Machine-learning estimates, not calculations

ML-predicted r2SCAN+rVV10 gives ScAs (100) (Fm$\bar{3}$m)/Ta$_2$Se (001) (P4/nmm) an ideal work of separation (W$_{sep}$) of 0.44 J/m^2.
ML-predicted r2SCAN+rVV10 predicts that NbP (001) (I4$_1$md)/Pd (100) (Fm$\bar{3}$m) has an ideal work of separation (W$_{sep}$) of 4.79 J/m^2.
ML-predicted r2SCAN+rVV10 gives CrB$_4$ (100) (Pnnm)/NbIr$_3$ (110) (Pm$\bar{3}$m) an ideal work of separation (W$_{sep}$) of 5.03 J/m^2.
ML-predicted r2SCAN+rVV10 gives Li (110)/Sn-ended CaSnO$_3$ (010) (remark: this method failed a lab check: a work of adhesion's change between two substrates) a separation work of 3.14 J/m^2.